Estimates, from a fitted model

Columns: ML-estimated band gap [electron-volts]; ML-estimated thermal conductivity k [W/(cm K)]
Cu0.72Al1.28Se1.9 = 2.6 0.0304
EuLi₂GeSe₄ = 2.2 0.0146
Ge0.24Sn0.76S = 1.3 0.0091
P₆PbS₁₀ = 2.3 0.0121
RbTaMoO6 = 3.3 0.0174
InGa₂.₈₅B₀.₁₅N₄ = 2.6 0.173
La₄Sn₀.₀₄Ge₂.₉₆Te₁₂ = 0.47 0.0070
Cd3.92Mg0.08Se6Si (space group Cc) = 2.1 0.0115
SnTe₀.₈S₀.₂ = 0.32 0.0115
Rb0.5Ag0.5MgF3 = 6.2 0.0188
In₀.₉₉Si₀.₀₁Se = 1.3 0.061
Rb₀.₂₅Cs₀.₇₅Ho₂Ag₃S₅ = 2.3 0.0056
Y₀.₀₅Ho₀.₉₅FeO₃ = 2.1 0.0434
Ge₀.₂Te₀.₁Pb₀.₉Se₀.₈ = 0.47 0.00463
K2RbPO4 = 6.1 0.0109
Cd₀.₁₄Hg₀.₈₆Se = 0.56 0.0075
Sn₇PbSe₁₆ = 1.1 0.0231
Al0.902In0.098N = 5.0 0.192
C₀.₉₂N₀.₀₈ = 2.1 0.68
Eu0.9Ca0.1FBr = 3.4 0.0128
Ba₂Sc₀.₈Er₀.₂SbO₆ (space group Fm3̄m) = 4.3 0.0450
Zn0.57Ca0.43O = 4.1 0.051
Ga₁.₄Sb₀.₆Te₀.₃ = 0.64 0.050
Se₀.₅₈Ga₀.₄₂ = 2.2 0.0208
Al₂EuTe₄ = 1.9 0.0113
Li₀.₄₅CrH₈.₅₅Br₃N₃ (space group P1̄) = 2.5 0.0144
W0.06Te0.94O3 = 3.2 0.178
Cu₃Sb₀.₈₇Sn₀.₁₃S₄ = 0.9 0.0285
Al₅As₃S₃ = 2.2 0.056
Zn₀.₇Mg₀.₃PSe₃ = 2.4 0.0168
Tl₂SeS₃ = 1.7 0.0061
SnK₂Se₃ = 2.2 0.0084